These notes report only estimates from a machine-learned model of what the named methods would give, not calculations or measurements. Some random noise has been added.

ML-predicted HSE06 predicts the trap binding energy (last interstitial only, all species neutral, positive if trapped) for one Mn atom in an interstitial position attached to the B3V complex in Si to be about 3.3 eV.
We report the ML-predicted HSE06 binding energy for neutral defects (energy cost of separating the pair) for a nearest-neighbor Nb_Ge–Pt_Ge pair in zinc blende Si₀.₅Ge₀.₅ (ordered mixed crystal) as 1.8 eV.
Modelling a C monovacancy adjacent to Zr on the Si site in 4H-silicon carbide with ML-predicted HSE06, one finds that the binding energy (positive if they attract) (between neutral defects) is 2.0 eV.
The ML-predicted r2SCAN value of the segregation energy per dopant atom for a substitutional Zn atom at the interface between a-Nb$_2$O$_5$ and Si(100) (remark: an idealized interface; a learned potential made the glass) is -1.8 eV.
The short answer is that the ML-predicted HSE06 binding energy (positive if they attract) (between neutral defects) for As_N–S_N in h-boron nitride is 1.20 eV.
Our ML-predicted HSE06 estimate of the E_bind for neutral pair from neutral constituents (positive means attraction) for a defect pair of a vanadium interstitial defect and Sn at a substitutional site in diamond-cubic germanium is 0.5 eV.
Evaluating the association energy (neutral pair from neutral constituents, positive if bound) for the Se-Cu pair (Se_Te–Cu_i) in CdTe with ML-predicted HSE06 gives 0.1 eV.
Note that the ML-predicted r2SCAN+rVV10 work of separation (relaxed, with the impurity staying on whichever surface gives the lower energy) for the Ag(111)/TiSi$_2$(111) (C49 structure) boundary decorated with H at a coverage of 0.43 ML (remark: this method has passed no lab check, and failed one on pairs that react) is 1.6 J/m².
ML-predicted HSE06 binding energy (positive if they attract) (between neutral defects) for a chlorine–sulfur defect pair (Cl(C)–S(C)) in zinc-blende SiC: 0.1 eV.
With exchange and correlation described by ML-predicted HSE06, the vacancy-dopant cluster binding energy (amount by which the neutral cluster lies below all its isolated neutral parts) for a monovacancy with two Mg and two P substituted in its first shell in silicon-I is about 7.0 eV.
For a system consisting of a film of Tl(0001) on Ga$_2$O$_3$(100) (β-gallia structure) with B impurities at 5.7e14 cm⁻² at the interface (remark: not checked against measurements), the ML-predicted r2SCAN relaxed separation work is 0.1 J/m².
The ML-predicted HSE06 data give the binding energy (positive if they attract) (between neutral defects) for Zn in an interstitial position adjacent to Hf at the Ge position in zinc-blende SiGe (ordered arrangement of the alloy atoms) as 1.20 eV.
